Approximate values: calculated results with some random noise added.

In approximate HSE06, the binding energy (positive if they attract) (Fermi level at the conduction band's bottom) associated with an yttrium–strontium defect pair (Y<sub>Zr</sub>–Sr<sub>Zr</sub>) in m-zirconia is -0.2 eV.
Entry for a tin–beryllium defect pair (Sn<sub>C</sub>–Be<sub>C</sub>) in cubic diamond (carbon): approximate HSE06 binding energy (positive if they attract) (Be_C(-2) + Sn_C(0) → Be_C–Sn_C(-2)) = about -1.22 eV.
The binding energy (positive if they attract) (Fermi level at the valence band's top) that approximate HSE06 assigns to a hydrogen–aluminum defect pair (H<sub>i</sub>–Al<sub>Zn</sub>) in wurtzite zinc oxide (P6<sub>3</sub>mc, no. 186) is about -0.4 eV.
At the approximate HSE06 level, the binding energy (positive if they attract) (Fermi level at the conduction band's bottom) for a gallium–cadmium defect pair (Ga<sub>i</sub>–Cd<sub>Ga</sub>) in wurtzite gallium nitride is about 0.9 eV.
Q: What is the approximate HSE06 binding energy (positive if they attract) (Al_Si(-1) + S_Si(+1) → Al_Si–S_Si(0)) for a sulfur–aluminum defect pair (S<sub>Si</sub>–Al<sub>Si</sub>) in c-silicon? A: 1.3 eV.
If you need the binding energy (positive if they attract) (v_W(0) + H_i(+1) → v_W–H_i(+1)) for a hydrogen–vacancy defect pair (H<sub>i</sub>–Vac<sub>W</sub>) in 2H-tungsten diselenide (P6<sub>3</sub>/mmc, no. 194), approximate r²SCAN gives about 0.60 eV.
Turning to an indium–carbon defect pair (In<sub>Si</sub>–C<sub>Si</sub>) in diamond cubic silicon, the approximate r²SCAN binding energy (positive if they attract) (C_Si(0) + In_Si(-1) → C_Si–In_Si(-1)) amounts to 0.60 eV.
In the case of an yttrium–boron defect pair (Y<sub>Al</sub>–B<sub>Al</sub>) in wurtzite aluminum nitride, the binding energy (positive if they attract) (B_Al(0) + Y_Al(0) → B_Al–Y_Al(0)) from approximate r²SCAN is about 0.38 eV.
